Surrogate-model predictions

ML-r2SCAN+rVV10 predicts that SrZnO2(001)/Bi2O2Se(112) has a work of separation of 0.9 J/m².